In4Sn3Bi3Sb4 [No. 143]
functional: ML-r2SCAN+rVV10
predicted band gap: 0.00 eV

Ca4ZnTe5 [No. 166], (10-110) surface plane, from the bulk band edges
functional: ML-HSE06
ionization potential: 4.88 eV

Cd2BiPaO6 [No. 14]
functional: ML-r2SCAN
bulk modulus: 133 GPa

Nb3Se5Br7 [No. 11]
functional: ML-r2SCAN+rVV10
hole mass: 3.5 m_e